Estimated by a model fitted to DFT

At the estimated r²SCAN+rVV10 level, Pb2ZrTiO6(110) [perovskite (100)] with a Fe3O4(100) overlayer (remark: this method failed a lab check: work of separation) shows a work per unit area to separate the interface into two free surfaces of 2.1 J/m2. At the estimated r²SCAN+rVV10 level, ScSi(111) with a Mn2Au(001) overlayer shows a work per unit area to separate the interface into two free surfaces of 2.6 J/m2. At the estimated r²SCAN+rVV10 level, BaAu2P4(001) with a Ta3B2(100) overlayer (remark: this method failed a lab check: work of separation) shows a work per unit area to separate the interface into two free surfaces of 3.4 J/m2. According to estimated r²SCAN+rVV10, InVO4(011) with a CaAl4O7(110) overlayer has a work per unit area to separate the interface into two free surfaces of 1.5 J/m2. At the estimated r²SCAN+rVV10 level, rhombohedral Al2O3(0001) with a TmAu(100) overlayer (remark: this method failed a lab check: work of separation) shows a work per unit area to separate the interface into two free surfaces of 2.2 J/m2. At the estimated r²SCAN+rVV10 level, Pt2Ge(11-21) with a V2GaC(0001) overlayer shows a work per unit area to separate the interface into two free surfaces of 4.9 J/m2. According to estimated r²SCAN+rVV10, Pb(111) on SiO2(101) (α-cristobalite structure) (remark: this method failed a lab check: a work of adhesion's change between two substrates) has a reversible work per unit area to separate the interface into two free surfaces of 0.2 J/m2. According to estimated r²SCAN+rVV10, HoRh(110) with a Pt(111) overlayer has a work per unit area to separate the interface into two free surfaces of 4.1 J/m2. According to estimated r²SCAN+rVV10, Ag(111) on a Sn-terminated orthorhombic perovskite-type SrSnO3(010) substrate (remark: this method failed a lab check: a work of adhesion's change between two substrates) has a reversible work per unit area to separate the interface into two free surfaces of 1.2 J/m2. At the estimated r²SCAN+rVV10 level, SrTe(100) with a TaN(10-11) [P-62m] overlayer (remark: this method failed a lab check: work of separation) shows a work per unit area to separate the interface into two free surfaces of 1.1 J/m2. According to estimated r²SCAN+rVV10, I4/mmm Ba2SnO4(001) on F-43m ScNiSb(100) has a work per unit area to separate the interface into two free surfaces of 1.1 J/m2. According to estimated r²SCAN+rVV10, Si(110) with a SrHg(111) overlayer (remark: this method failed a lab check: work of separation) has a work per unit area to separate the interface into two free surfaces of 1.8 J/m2. At the estimated r²SCAN+rVV10 level, TaMoN(001) with a TiGe2(010) overlayer shows a work per unit area to separate the interface into two free surfaces of 1.5 J/m2. At the estimated r²SCAN+rVV10 level, LiB3O5(100) with an ErMg(110) overlayer (remark: this method failed a lab check: work of separation) shows a work per unit area to separate the interface into two free surfaces of 1.5 J/m2. According to estimated r²SCAN+rVV10, P-3m1 ZrS2(0001) on P21/c LaVO4(010) has a work per unit area to separate the interface into two free surfaces of 0.3 J/m2. According to estimated r²SCAN+rVV10, Cmcm ScGe(111) on P4mm BaTiO3(110) (remark: this method failed a lab check: work of separation) has a work per unit area to separate the interface into two free surfaces of 1.4 J/m2. According to estimated r²SCAN+rVV10, Co2Al9(001) with a CrB(010) overlayer has a work per unit area to separate the interface into two free surfaces of 4.8 J/m2. According to estimated r²SCAN+rVV10, P42/mnm MoO2(100) on I41md NbP(001) has a work per unit area to separate the interface into two free surfaces of 3.1 J/m2. At the estimated r²SCAN+rVV10 level, YGe(111) with a Mg(0001) overlayer shows a work per unit area to separate the interface into two free surfaces of 1.3 J/m2. According to estimated r²SCAN+rVV10, Ag2BaS2(0001) with a CuSe2(010) overlayer (remark: this method failed a lab check: work of separation) has a work per unit area to separate the interface into two free surfaces of 0.6 J/m2. According to estimated r²SCAN+rVV10, RbF(100) with a BaHCl(001) overlayer has a work per unit area to separate the interface into two free surfaces of 0.2 J/m2. According to estimated r²SCAN+rVV10, ZnSb2O6(100) with a SrS(100) overlayer has a work per unit area to separate the interface into two free surfaces of 0.7 J/m2. According to estimated r²SCAN+rVV10, B6O(01-12) with a NdCd(110) overlayer (remark: this method failed a lab check: work of separation) has a work per unit area to separate the interface into two free surfaces of 2.9 J/m2. According to estimated r²SCAN+rVV10, Fm-3m ErSb(100) on Fm-3m Au(110) has a work per unit area to separate the interface into two free surfaces of 1.9 J/m2.